1. SnZnAg2S4 (C222_1): ML-r²SCAN ε∞ 6.80
2. Sr3Ti on amorphous HfO2: ML-r²SCAN (remark: a learned potential made the glass; this method failed a lab check) effective work function 3.25 eV
3. BaGeO3 (P212121), neutral O vacancy, O-rich: ML-r²SCAN energy of formation 3.34 eV
4. PuPb2InBr8 (P2/m): ML-r2SCAN+rVV10 average electron effective mass 23.1 m_0
5. Sr0.5Pb0.5Hf0.25Ge0.75O3/YAl0.75In0.25O3 on Sr0.5Pb0.5Hf0.25Ge0.75O3(001): an ML model of a dielectric-dependent hybrid+SOC (remark: this method failed a lab check) conduction band offset ΔEc (positive if lower in the first layer) 2.49 eV
6. Mo9Co9ThN4 (P31m): ML-r²SCAN formation energy from the elements -0.23 eV atom⁻¹
7. CdAg4Ge2S7(0 1 0) (Cc): ML-BEEF-vdW, on RPBE's structures ΔE_ads of H* (DFT, BEEF-vdW) -0.10 eV
8. C5H9Se2O4P (P2_1): ML-r2SCAN+rVV10 average electron effective mass 4.1 m_0
9. HgNa2O2 (I4/mmm), Cl substituting for O (Cl(O)): ML-HSE (remark: further charges may be stable) trap level Et − Ev (+/0) 1.86 eV
10. MnPd (P4/mmm): ML-r²SCAN shear modulus 71 GPa
11. glassy Hf0.45Y0.33Si0.22Ox: ML-r2SCAN+rVV10 (remark: a learned potential made the glass) elastic modulus 118 GPa
12. MnMg5Se6 (C2/m), temperature: 300: ML-r2SCAN+rVV10 isotope-pure κph at room temperature, averaged over directions (BTE, r2SCAN) 5.2 W/m·K
13. InP–Hg0.375Zn0.625S0.6875Se0.3125 heterointerface on a (110) Ge substrate: ML-HSE06+SOC (remark: this method failed a lab check) valence band offset ΔEv (positive if lower in the second layer) 0.64 eV
14. UO10H2S2 (R3): ML-r²SCAN compression modulus 22.2 GPa
15. ordered CaGe0.5Si0.5(1 0 0) (Amm2): ML-r²SCAN adsorption energy E_ads of F at the r2SCAN level -2.96 eV
16. ReB2 (11−20)–Re (0001) interface: ML-r2SCAN+rVV10 (remark: this method failed a lab check) interfacial work of separation 5.57 J/m²
17. MgBa2Ge2S7 (P-42_1m), S vacancy (V(S)): ML-r2SCAN with HSE06 band edges (remark: further charges may be stable) trap level Et − Ev (+/0) 0.86 eV
18. RbKGeCl6(3 3 1) (F-43m): ML-r2SCAN+rVV10 specific surface energy 0.20 J/m²
19. In0.8125Ga0.1875As/Al0.625Ga0.375As0.6875Sb0.3125 on In0.625Al0.375As(001): ML-HSE06+SOC (remark: this method failed a lab check) valence band offset ΔEv (positive if lower in the second layer) -0.02 eV
20. LaCa2C (P4/nmm), neutral C vacancy (V(C)), at the C-rich extreme: ML-r2SCAN+rVV10 energy of formation 1.02 eV
21. SiC (P6_3mc), C self-interstitial (C(i)): ML-r2SCAN with HSE06 band edges (remark: further charges may be stable) trap level Et − Ev (0/−) 2.48 eV
22. Au3Cu on ZnS(001): ML-r2SCAN with HSE06 band edges (remark: this method failed a lab check) electron barrier height 1.72 eV
23. Na4Bi2O5 (P-1): ML-r2SCAN+rVV10 shear modulus 26.6 GPa
24. Tc3Rh/amorphous HfO2: ML-r²SCAN (remark: a learned potential made the glass; this method failed a lab check) effective work function 4.22 eV